According to ML-r2SCAN+rVV10, the (10-2) surface of B2Se2S (#15) has a valence band maximum below the vacuum level of 5.75 eV.
At the ML model of the study of adsorption in HSE06+D4 (starting from r2SCAN+rVV10's structures) level, the (111) surface of Al3Co8Fe4P (#221) shows a ΔE_ads of O (HSE06-D4) of -0.88 eV.
At the ML-r²SCAN level, the (001) surface of AcNaN2H2 (#91) shows a surface energy σ of 0.43 J m-2.
At the ML-r²SCAN level, the (310) surface of Al3Fe5B2 (#127) shows a surface energy σ of 2.04 J m-2.
According to ML-r²SCAN, Nb2Ta4C5 (#12) has a B0 of 274 GPa.
According to ML-r2SCAN with HSE06's shift, amorphous Ta50Zr25Si25 oxide (remark: a learned potential made the glass; this method failed a lab check) has an estimated optical gap E_opt from Tauc extrapolation of 4.94 eV.
At the ML-r²SCAN level, melt-quenched amorphous P2O5-SiO2-BaO (31.1 mol% SiO2 and 20.7 mol% BaO, balance P2O5) (remark: a learned potential made the glass) shows an ε(0) of 5.75.
According to ML-r²SCAN, Cd3Ba on an a-Al2O3 substrate (remark: a learned potential made the glass) has an unrelaxed interfacial separation energy per unit area of 1.39 J m-2.
At the ML-r2SCAN with HSE06 band edges level, Ce on Li's site in Li3GaN2 (P21/c) (remark: further charges may be stable) shows a charge-state transition level (0/+1) referenced to the VBM of 3.13 eV.
According to ML-r2SCAN+rVV10 with HSE06 band edges, Bi(0001) on PbF2(111) has an electron injection barrier of 2.25 eV.
According to ML-r²SCAN, the (100) surface of GaLa2C (#12) has a surface energy σ of 0.63 J m-2.
According to ML-r2SCANh, LiAsN2 (#122) (remark: without LO-TO splitting) has a maximum zone-center phonon frequency (no LO-TO splitting) of 877 cm⁻¹.
According to ML-r2SCAN+rVV10, the (331) surface of Sr4Ca15CuPd3 (F-43m) has an electron work function of 2.84 eV.
According to ML-HSE06 + SOC, Ga0.5In0.5As/In0.75Al0.125Ga0.125As, strained to InP (001) (remark: this method failed a lab check) has a valence band offset (In0.5Ga0.5As relative to In0.75Al0.125Ga0.125As) of 0.00 eV.
At the ML-r2SCAN+rVV10 level, Fe(110) on HfO2(110) (polar orthorhombic hafnia structure) (remark: this method failed a lab check) shows an ideal work of separation of 2.01 J m-2.
At the ML-r2SCAN with hybrid band edges, after melting in r2SCAN level, a-Ti0.9Al0.1O1.95/GaAs (remark: this method failed a lab check) shows an electron injection barrier of 0.63 eV.